ML-r2SCAN+rVV10 gives BaSrCa8Se10 [P3] (at 300 K) a frequency below which phonons contribute 50% of κL of 53.0 cm-1.

ML-r2SCAN+rVV10 gives Ba₃BiTe₃As₅C₂ [P2₁/c, #14] a predicted smallest direct gap including spin–orbit coupling (SOC) of 0.99 eV.

ML-r2SCAN gives Sr₂RhCu₃Ga₄ [P4̄m2, #115] an absorptive part ε2 of the interband dielectric function averaged from 800 to 2500 nm of 42.9.

ML-r2SCAN gives Se₄Pd₃ [I4̄3d, #220] a σ_abs/V for a small spherical nanoparticle in water at λ = 400–700 nm of 20.4 μm²/μm³.

ML-r2SCAN predicts that ZrTa2BC2 [P63/mmc] has a L* of 74.7.

ML-HSE06 predicts that PdGe₂F₆ [C2/m, #12] has a predicted band gap with SOC of 3.14 eV.

ML-r2SCAN predicts that La5Y2Ge [I4/mcm] has a resistivity scaling figure of merit ρλ for the best axis of 23.7 ×10⁻¹⁶ Ω m².

ML-r2SCAN predicts that KVCl₆ [R3̄, #148] has an ab-plane effective electron mass of 3.3 m0.